Compound, Space group, Functional, Resistivity scaling figure of merit ρλ for the best axis [×10⁻¹⁶ Ω m²]
Fe1 Ge1 Sc2 Si1, "C2/m, No. 12", ML-r2SCAN, 34.9
Ac3 B4 Ni11, "P6/mmm, No. 191", ML-r2SCAN, 15.7
Ag6 Ho3 Mg5 Zn15, "P4/mmm, No. 123", ML-r2SCAN, 13.0
Al3 Ir1 Mg3 Pt2, "P-62m, No. 189", ML-r2SCAN, 12.6
Ca2 Ni3 Si4 Sn1, "P-4m2, No. 115", ML-r2SCAN, 11.7
Mo1 Ru3 Sc4, "P4/mmm, No. 123", ML-r2SCAN, 7.8
Ta2RhB2, P4/mbm, ML-r2SCAN, 11.0
Au2 In9 Pd10 Sn3 Sr6, "Amm2, No. 38", ML-r2SCAN, 14.9
La1 V3 Zn2, "P6/mmm, No. 191", ML-r2SCAN, 18.7
Rh2 Sc3 Sn1, "P4/mmm, No. 123", ML-r2SCAN, 16.2
Ba2PdFe, P21/m, ML-r2SCAN, 30.1
Cu3 Ga4 Ni2 Ti3, "P-3, No. 147", ML-r2SCAN, 19.7
Ag14 Ca1 La1, "R3m, No. 160", ML-r2SCAN, 15.3
IrAgCu, C2/m, ML-r2SCAN, 9.2
Ba3 Ni2 Pt1 Sn13 Sr1, "P4/mmm, No. 123", ML-r2SCAN, 22.6
Ti3Mn4Co5Ge4, P2/c, ML-r2SCAN, 27.6
Al2 N4 Ti3, "P-3m1, No. 164", ML-r2SCAN, 13.0
Al9 Cu2 Nd3, "Immm, No. 71", ML-r2SCAN, 20.0
Ge2 Ni3 Y2, "Pmma, No. 51", ML-r2SCAN, 16.1
Bi1 Cl3 Se2 Sr6, "C2/m, No. 12", ML-r²SCAN+rVV10, 30.3
Hf4 Mn1 Nb1 Ru1 Zr1, "P1, No. 1", ML-r2SCAN, 13.9
Ca2 Cu1 Ga3 Sb4, "P-4m2, No. 115", ML-r2SCAN, 18.3
B7 Ta1 Y3, "P4_2/m, No. 84", ML-r2SCAN, 25.2
RuC, Pnma, ML-r2SCAN, 12.1
CrAgPd4Pt3Se12, R3m, ML-r2SCAN, 39.5
Bi4 Ca2 Sn1, "I4/mmm, No. 139", ML-r²SCAN+rVV10, 11.3
Ca2Pd3As, P-62m, ML-r2SCAN, 14.1
Ir1 La1 Si3, "I4mm, No. 107", ML-r2SCAN, 18.0
In2 La1 Rh4 Zn1, "P4/mmm, No. 123", ML-r2SCAN, 23.6
Al1 Ca1 Ni3 Zn1, "P-6m2, No. 187", ML-r2SCAN, 6.42
Cr2Pd3Cu4, C2/m, ML-r2SCAN, 15.3
In1 Pd9 Sn2, "P4/mmm, No. 123", ML-r2SCAN, 15.1